Estimates, from a fitted model

# ML-estimated characteristic Debye temperature [K]
BaSr₂As₂ | 204
Sr₂Cd₂CuP₂O₂ | 272
Ba₃CoNiO₆ | 307
NaHf₂N₃ | 414
EuC₃ | 304
TbPtPb | 206
SrAg₂HfS₄ | 191
TbCo₃Zn₁.₉₉Sn₀.₀₁ | 336